1. C8H6Pb2O6S3 [P2_1/m, No. 11]: ML-HSE estimated band gap 3.3 eV
2. Ag4RhSc5 [P4/mmm, No. 123]: ML-r2SCAN, from the Fermi surface average plasma frequency ω_p 4.9 eV
3. Ag2Ba2Se3O12 [P2_13, No. 198], (100) face: ML-r²SCAN ionization potential (IP) 5.9 eV
4. ZrCr2/In2AsP(001) contact: ML-r²SCAN energy per unit interface area -0.4 J m⁻²
5. Pd(110)/single-layer phosphorene junction: ML-r2SCAN+rVV10 unrelaxed interfacial cleavage energy 3.3 J m⁻²
6. TiO2(101) [I4_1/amd]/NaCl(100) interface: ML-r2SCAN+rVV10 with HSE06 band edges valence band offset (TiO2 relative to NaCl) -0.4 eV
7. Sr2UNpS6 [P21/c], temperature: 300: ML-r2SCAN+rVV10 average LTC at 300 K excluding isotope scattering, from r2SCAN Boltzmann transport calculations 1.9 W/(m·K)
8. a-Si0.88Sr0.12OxNy (N/(N+O) = 0.23): ML-r²SCAN (remark: a learned potential made the glass) estimated electronic gap counting tail states 3.6 eV